# ML estimates for possibly hypothetical materials

We ran ML-r²SCAN on Ga₂Ag₂O₃As (No. 5) and found that its largest thickness coupling k2 is 2.58 %.
When Pb₄S₇ (No. 5) is calculated with ML-r²SCAN, the largest thickness coupling k2 is 12.06 %.
We ran ML-r2SCAN+rVV10 and r2SCAN on Ge₃B₂Sb₃P₅ (No. 4) and found that its largest thickness coupling k2 is 0.35 %.
When Rb₃SbS₄ (No. 161) is calculated with ML-r2SCAN+rVV10 and r2SCAN, the largest thickness coupling k2 is 4.86 %.
We ran ML-r²SCAN on SrAl2SiO6 (C2) and found that its largest thickness coupling k2 is 0.87 %.
When Cu2ZnTiS4 (I4mm) is calculated with ML-r²SCAN, the largest thickness coupling k2 is 0.02 %.
When CaBeO2 (Pna21) is calculated with ML-r²SCAN, the largest thickness coupling k2 is 11.33 %.
We ran ML-r²SCAN on BeAl2GeO6 (C2) and found that its largest thickness coupling k2 is 0.10 %.
We ran ML-r²SCAN on Ag₃K₂B₅Se₁₀ (No. 161) and found that its largest thickness coupling k2 is 1.07 %.
When ordered Mg₀.₀₆₂₅Cd₀.₅Hg₀.₄₃₇₅Se₀.₈₇₅S₀.₁₂₅ (No. 26) is calculated with ML-r²SCAN, the largest thickness coupling k2 is 0.99 %.
We ran ML-r2SCAN+U and HSE06 on TiNi₄SiO₈ (No. 216) and found that its largest thickness coupling k2 is 0.13 %.
We ran ML-r²SCAN on TiSi₃Pd₄S₁₂O₄ (No. 109) and found that its largest thickness coupling k2 is 1.97 %.
When Rb₂HfF₆ (rubidium hexafluorohafnate) (No. 186) is calculated with ML-r²SCAN, the largest thickness coupling k2 is 1.07 %.
We ran ML-r²SCAN on NaSi₂N₃ (No. 36) and found that its largest thickness coupling k2 is 1.19 %.
When Ba3ZnGeWO9 (P63mc) is calculated with ML-r²SCAN, the largest thickness coupling k2 is 0.37 %.
We ran ML-r²SCAN on Mg₂ClF₃ (No. 198) and found that its largest thickness coupling k2 is 0.54 %.
When Ga3AlN4 (I-42m) is calculated with ML-r²SCAN, the largest thickness coupling k2 is 0.71 %.
When ordered Cd₀.₅Zn₀.₅Se (No. 33) is calculated with ML-r²SCAN, the largest thickness coupling k2 is 0.55 %.
We ran ML-r²SCAN on wurtz-stannite ZnAg₂SiS₄ and found that its largest thickness coupling k2 is 1.22 %.
We ran ML-r²SCAN on ordered In₀.₇₅Al₀.₂₅P (No. 121) and found that its largest thickness coupling k2 is 0.00 %.
When Sr₄SbAsO (No. 107) is calculated with ML-r2SCAN+rVV10 and r2SCAN, the largest thickness coupling k2 is 5.11 %.
When ScRuSe (No. 198) is calculated with ML-r²SCAN, the largest thickness coupling k2 is 0.42 %.
We ran ML-r²SCAN on CdGa2Se2S2 (P1) and found that its largest thickness coupling k2 is 0.86 %.
When Mg2MoO4 (P4122) is calculated with ML-r2SCAN+U and HSE06, the largest thickness coupling k2 is 0.06 %.
When MoCrScLa₃O₁₃ (No. 44) is calculated with ML-r2SCAN+U and HSE06, the largest thickness coupling k2 is 2.55 %.
When Ti3GeO8 (P2) is calculated with ML-r²SCAN, the largest thickness coupling k2 is 3.33 %.
We ran ML-r2SCAN+rVV10 and r2SCAN on Ag₆Al₅Ba₃Te₁₁Se₃ (No. 1) and found that its largest thickness coupling k2 is 1.06 %.
When ZnBa₂Se₃ (No. 44) is calculated with ML-r2SCAN+rVV10 and r2SCAN, the largest thickness coupling k2 is 1.45 %.
We ran ML-r2SCAN+rVV10 and r2SCAN on ordered La₂Te₂.₅S₀.₅ (No. 8) and found that its largest thickness coupling k2 is 1.54 %.
We ran ML-r2SCAN+U and HSE06 on Ga₅MnLa₃O₁₄ (No. 150) and found that its largest thickness coupling k2 is 0.25 %.
When CoMn3O8 (P63mc) is calculated with ML-r2SCAN+U and HSE06, the largest thickness coupling k2 is 0.24 %.
We ran ML-r²SCAN on ordered CuScTe₀.₅S₁.₅ (No. 5) and found that its largest thickness coupling k2 is 0.37 %.